## SnSi₂O₆ [C2/c]
ML-r²SCAN results
mean lattice thermal conductivity with one isotope of each element at 300 K by the Boltzmann equation in r2SCAN: 12.8 W/(m K)

## Ga₄GeSb₂Se [I4̄2m]
ML-r²SCAN results
energy of formation: -0.26 eV/atom

## melt-quenched amorphous YTaZrOx (Y:Ta:Zr = 41:31:28)
ML-r²SCAN+rVV10 results
remark: a learned potential made the glass
density: 6.39 g/cm³

## TlMo₃Te₃ (thallium molybdenum telluride) [P6₃/m], (101̄0) face
ML-RPBE results
adsorption energy of H by RPBE: 0.74 eV

## Co5Fe4Ge [P4/m], (211) surface
ML-r²SCAN results
work function: 4.67 eV

## BaTiO₃(010) (Amm2) covered by HfTe₂(0001) (P3̄m1)
ML-r²SCAN+rVV10 with HSE06 band edges results
remark: this method failed a lab check
electron barrier: 1.40 eV

## intermetallic V₃Cr₃Ru₄ [Amm2]
ML-r²SCAN results
bulk modulus: 206 GPa

## Ba₃PbSn₂O₉ (barium lead tin oxide) [P3̄m1], (0001) face, from the bulk band edges
ML-HSE results
ionization energy: 5.64 eV

## Au₂InGe (gold indium germanide) [Fm3̄m]
ML-r²SCAN results
plasma frequency: 8.25 eV

## a-In₀.₅Hf₀.₅Po₁.₀₇N₀.₄₆/GaN insulator-semiconductor interface
ML-r²SCAN with hybrid band edges results
remark: a learned potential made the glass; this method failed a lab check
electron barrier: 0.41 eV

## LiSTaO6 [Pbcn], (110) surface, from the bulk band edges
ML-HSE results
ionization energy: 9.40 eV

## Cu₃Co₃Te₂N₁₆ [P1]
ML-r²SCAN+U results
estimated band gap: 0.24 eV

## Sr₃Ga₂Ge₂ (strontium gallium germanide) [C2/m]
ML-r²SCAN results
estimated band gap: 0.00 eV

## Na₂LiAlH₆ (sodium lithium aluminum hydride) [P3̄m1]
ML-r²SCAN results
bulk modulus: 29.4 GPa

## Ra₆FeMo₂OsO₁₅ [I4̄]
ML-r²SCAN results
energy of formation: -2.48 eV/atom

## GdIn₃₁O₄₈ (gadolinium indium oxide) [P1̄], In/Gd site exchange, charge: 0
ML-r²SCAN results
energy to exchange two nearby atoms: 0.18 eV